A fitted model's guesses for possibly hypothetical materials (not calculations):

[ML-r²SCAN] tetragonal HfPt4Zn2Ge (P4/mmm): percentage of solar radiation absorbed by an opaque slab = 43 %